Properties predicted by machine learning

[ML-r2SCAN+rVV10] ZrO2(111) (baddeleyite type) covered by Cu(111) (remark: this method failed a lab check): work of separation = 0.95 J/m^2
[ML-r2SCAN+U and HSE06] LiMn(PO4)2 (C2/m, #12): static relative permittivity = 11.4
[ML-r2SCAN+rVV10 with HSE06 band edges] As(01-12)/single-layer Bi2Te3 (remark: this method failed a lab check): electron barrier height = -0.53 eV
[ML-DFT-HSE06] CuGe2P3 (Cc, #9), Ca substituting for Cu (Ca(Cu)) (remark: further charges may be stable): (0/+1) level relative to the valence band maximum = 0.60 eV
[an ML model of a dielectric-dependent hybrid + SOC] β-AlIn0.5Ga0.5O3/β-Al0.5In0.25Ga1.25O3 heterojunction, pseudomorphic on β-Al1.25In0.5Ga0.25O3(010) (remark: this method failed a lab check): band offset CBM(β-Al0.5In0.25Ga1.25O3) − CBM(β-AlIn0.5Ga0.5O3) = 0.19 eV
[ML-DFT-HSE06] amorphous Al47Ti47As6 oxide (remark: a learned potential made the glass): estimated E_gap (incl. tail states) = 4.15 eV
[ML-DFT-r2SCAN] HfZrZn4 (F-43m), (100) surface: vacuum work function = 3.90 eV
[ML-DFT-HSE06] Na7Sc3O8 (Pm): estimated energy band gap = 4.15 eV
[ML-DFT-r2SCAN] largely disordered TcZr gate electrode on Al2O3 (remark: a learned potential made the glass; this method failed a lab check): eWF = 3.68 eV
[ML-DFT-HSE06] LiInMo3O8 (P3m1), F on O's site (remark: further charges may be stable): (0/+1) level relative to the valence band maximum = 1.75 eV
[ML-HSE06 + SOC] Al0.5Ga0.5As0.625Sb0.375/Zn0.5Cd0.5Se on InAs(001) (remark: this method failed a lab check): band offset CBM(Zn0.5Cd0.5Se) − CBM(Al0.5Ga0.5As0.625Sb0.375) = -0.50 eV
[ML-DFT-r2SCAN] Pt5Mn (P4/mmm, #123), (001) facet: vacuum work function = 5.48 eV
[ML-DFT-r2SCAN] Sr3In5Ga4Au3 (Cmcm, #63): G-modulus = 26.0 GPa
[ML-r2SCAN+rVV10 with HSE06 band edges] Rb2HgO2(001)/TiO2(110) [P42/mnm] stack: band offset VBM(Rb2HgO2) − VBM(TiO2) = 2.21 eV
[ML-r2SCAN+rVV10 with HSE06 band edges] NiF2(100)/InP(111)B stack, lattice match 2: band offset VBM(NiF2) − VBM(InP) = -3.00 eV
[ML-HSE06, on the structure from r2SCAN+U] Cu2Ta4O11 (P21, #4): high-frequency dielectric constant (HSE06) = 5.11
[ML-r2SCAN+rVV10 with HSE06 band edges] LaInO3(110)/trigonal SiO2(10-11) stack, lattice match 2: band offset VBM(LaInO3) − VBM(SiO2) = 1.86 eV
[ML-DFT-r2SCAN] Ni-doped Ta at 400 K: grain boundary segregation free energy = -1.27 eV
[ML-DFT-r2SCAN] O6N4 (P42/mnm, #136), (100) facet: surface energy = 0.04 J/m^2
[ML-DFT-r2SCAN] largely disordered Zr3Rh gate electrode on Al2O3, interfacial oxygen 7 nm⁻² (remark: a learned potential made the glass): W_sep (unrelaxed) = 3.01 J/m^2
[ML-r2SCAN+rVV10] bilayer AuAgCl4 (remark: this method failed a lab check): work of separation = 0.233 J/m^2
[ML-HSE06 + SOC] AlP/Al0.1875Ga0.8125P heterojunction, pseudomorphic on In0.875Al0.125P(001) (remark: this method failed a lab check): band offset CBM(Al0.1875Ga0.8125P) − CBM(AlP) = 0.17 eV
[ML-r2SCAN+rVV10 with HSE06 band edges] NaI(100)/Bi4Si3O12(110) stack: band offset VBM(NaI) − VBM(Bi4Si3O12) = 1.15 eV
[ML-DFT-HSE06] glassy Si0.69Sc0.31O1.845 (remark: a learned potential made the glass): estimated E_gap (incl. tail states) = 5.63 eV
[ML-DFT-r2SCAN] sodium metathioantimonite (NaSbS2) (P-1, #2): high-frequency dielectric constant ε∞ (r2SCAN) = 6.72
[ML-DFT-HSE06] Rb2RuS4 (Pnma, #62), (001) facet, from the bulk band edges: IP = 4.68 eV
[ML-DFT-r2SCAN] Fe6CuSn5 (Immm, #71), (121) facet: vacuum work function = 4.42 eV
[ML-DFT-HSE06] HoAg(C2Se4)(SSe4)·H2Se (C2/m, #12): optical permittivity ε_opt = 5.93
[ML-DFT-r2SCAN] strontium difluoride (SrF2) (P41212, #92) (remark: without LO-TO splitting): highest Γ-point phonon frequency = 369 cm⁻¹
[ML-HSE06 + SOC] In0.9375Ga0.0625P/AlAs on In0.625Al0.375As(001) (remark: this method failed a lab check): band offset CBM(AlAs) − CBM(In0.9375Ga0.0625P) = 0.33 eV
[ML-DFT-PBEsol] SmRh2Sn (Pmma, #51), (001) facet: vacuum work function = 3.88 eV
[ML-DFT-r2SCAN] YHf2Mg11 (I-4, #82): compression modulus = 47.3 GPa